Surrogate-model predictions

YSe (100) with a ThRh$_3$ (100) overlayer was studied in surrogate r2SCAN+rVV10, where its work of separation per unit area equals 3.09 J m-2.
Within surrogate r2SCAN+rVV10, MoC (11$\bar{2}$0) with a DyH$_2$ (110) overlayer is found to have a work of separation per unit area of 2.87 J m-2.
Fd-3m ZnFe2O4(100) on C2/m Ga2O3(100) was studied in surrogate r2SCAN+rVV10, where its work of separation per unit area equals 1.35 J m-2.
Within surrogate r2SCAN+rVV10, Na$_2$S (110) with an Au (111) overlayer (remark: this method failed a lab check: work of separation) is found to have a work of separation per unit area of 0.85 J m-2.
Within surrogate r2SCAN+rVV10, Nb$_3$Si$_2$ (100) with a bcc W (110) overlayer is found to have a work of separation per unit area of 4.41 J m-2.
Pt (100) with a HoHg (100) overlayer was studied in surrogate r2SCAN+rVV10, where its work of separation per unit area equals 5.24 J m-2.
Within surrogate r2SCAN+rVV10, CdSnP$_2$ (101) with an InGaO$_3$ (0001) overlayer is found to have a work of separation per unit area of 1.03 J m-2.
KBr (110) with a Mo (100) overlayer was studied in surrogate r2SCAN+rVV10 (remark: this method failed a lab check: work of separation), where its work of separation per unit area equals 0.6 J m-2.
TaS$_2$ (0001) with a Ga (100) overlayer was studied in surrogate r2SCAN+rVV10, where its work of separation per unit area equals 0.85 J m-2.
Within surrogate r2SCAN+rVV10, PtGe$_2$ (010) with a WSi$_2$ (001) overlayer is found to have a work of separation per unit area of 2.35 J m-2.
Within surrogate r2SCAN+rVV10, P (010) with a Nb$_2$AlC (0001) overlayer (remark: this method failed a lab check: work of separation) is found to have a work of separation per unit area of 3.05 J m-2.
MoN (11$\bar{2}$0) with a Fe (100) overlayer was studied in surrogate r2SCAN+rVV10, where its work of separation per unit area equals 4.29 J m-2.
Within surrogate r2SCAN+rVV10, BaZrO$_3$ (110) with a CuSe$_2$ (101) overlayer (remark: this method failed a lab check: work of separation) is found to have a work of separation per unit area of 0.69 J m-2.
MgSe (100) with a Ti$_3$SiC$_2$ (0001) overlayer was studied in surrogate r2SCAN+rVV10 (remark: this method failed a lab check: work of separation), where its work of separation per unit area equals 2.13 J m-2.
PtF$_4$ (100) with a VN (100) overlayer was studied in surrogate r2SCAN+rVV10 (remark: this method failed a lab check: work of separation), where its work of separation per unit area equals 2.66 J m-2.
Within surrogate r2SCAN+rVV10, Fm-3m ZrB12(111) on P63/mmc Ti2GaN(0001) is found to have a work of separation per unit area of 8.41 J m-2.